Estimated by a model fitted to DFT

With ML-predicted HSE06 hybrid DFT, we obtain for the lithium–cadmium complex (Li_Zn–Cd_Zn) in ZnO (zinc monoxide) an association energy for Cd_Zn^{•} + Li_Zn′ ⇌ (Cd_Zn–Li_Zn)^{×} (positive means attraction) of 0.63 eV. With ML-estimated HSE06 hybrid DFT, we obtain for P on C's site next to Ti on C's site in C in Fd-3m an association energy for Fermi level in the middle of the gap (positive means attraction) of -1.26 eV. Calculations on the lanthanum–fluorine complex (La_i–F_O) in rhombohedral perovskite lanthanum aluminum oxide with ML-HSE06 hybrid DFT (remark: shallow levels aren't counted) yield an E(2+/+) - E_VBM of 5.04 eV. With ML-predicted HSE06 hybrid DFT, we obtain for the hydrogen–tin complex (H_i–Sn_Zn) in ZnSe (zinc monoselenide) an association energy for Fermi level in the middle of the gap (positive means attraction) of 0.49 eV. Calculations on Co_i diffusion in SiGe in F-43m (ordered zinc-blende, charge state +1) with estimated r2SCAN meta-GGA yield a migration barrier of 0.6 eV. With ML-HSE06 hybrid DFT, we obtain for the vacancy–chlorine complex (V_B–Cl_N) in BN (boron nitride) in F-43m an association energy for Fermi level at the conduction band minimum (positive means attraction) of 4.17 eV. Calculations on the silicon–nitrogen complex (Si_Zn–N_Te) in ZnTe (zinc telluride) with surrogate HSE06 hybrid DFT (remark: shallow levels aren't counted) yield an E(+/-) - E_VBM of 1.44 eV. With ML-estimated HSE06 hybrid DFT, we obtain for the scandium–lutetium complex (Sc_Ga–Lu_Ga) in GaN (gallium mononitride) an association energy for neutral pair from neutral constituents (positive means attraction) of -0.01 eV. Calculations on the chromium–vacancy complex (Cr_i–V_Ge) in α-quartz germanium oxide with ML-predicted HSE06 hybrid DFT yield an association energy for V_Ge^{×} + Cr_i^{••} ⇌ (V_Ge–Cr_i)^{••} (positive means attraction) of 2.27 eV. Calculations on Ta migration by the interstitial mechanism in La2O3 in P-3m1 (hexagonal, charge +5) with estimated r2SCAN meta-GGA yield a migration barrier of 1.97 eV. Calculations on S_i diffusion in SnO2 (tin(IV) oxide) in P42/mnm (rutile, charge state -2) with ML-r2SCAN meta-GGA yield a migration barrier of 0.47 eV. Calculations on the nitrogen–strontium complex (N_i–Sr_Al) in AlN (aluminium nitride) with estimated HSE06 hybrid DFT (remark: shallow levels aren't counted) yield an E(2-/4-) - E_VBM of 5.29 eV. Calculations on interstitial Cu next to interstitial O in monoclinic HfO2 in P21/c with estimated HSE06 hybrid DFT (remark: shallow levels aren't counted) yield an E(2+/0) - E_VBM of 1.87 eV. Calculations on the zinc–potassium complex (Zn_Ga–K_Ga) in beta-gallia with surrogate HSE06 hybrid DFT yield an association energy for K_Ga^{•} + Zn_Ga^{×} ⇌ (K_Ga–Zn_Ga)^{•} (positive means attraction) of 0.87 eV. Calculations on the tellurium–sulfur complex (Te_O–S_O) in alpha-aluminium oxide with surrogate HSE06 hybrid DFT yield an association energy for S_O^{••} + Te_O^{•••} ⇌ (S_O–Te_O)^{•••••} (positive means attraction) of -0.16 eV. Calculations on Nb on Si's site next to Si on N's site in Si2N2O in Cmc21 with surrogate HSE06 hybrid DFT yield an association energy for Nb_Si^{•} + Si_N^{••} + h⁺ ⇌ (Nb_Si–Si_N)^{••••} (positive means attraction) of 0.53 eV.